Properties predicted by machine learning (not calculations):

Task: estimate the ML-r²SCAN+rVV10 result for melt-quenched amorphous (B2O3)0.94(Ta2O5)0.06 (remark: a learned potential made the glass).
Answer: dens. 2.35 g/cm3